Crystal, Method, Remark, Young's modulus [GPa]
"a-Ni-B-Co (6 at.% B and 5 at.% Co, balance Ni)", ML-DFT (r2SCAN), a learned potential made the glass; the modulus is about 15% above a fully relaxed glass's, 128